Surrogate-model predictions

| Compound | Space group | Case | Method | Pair binding energy (energy released on pairing) for neutral defects [eV] |
|---|---|---|---|---|
| HfO4Zr | Pc | O_i–P_Hf center, ordered alloy | ML-hybrid DFT (HSE06) | 2.5 |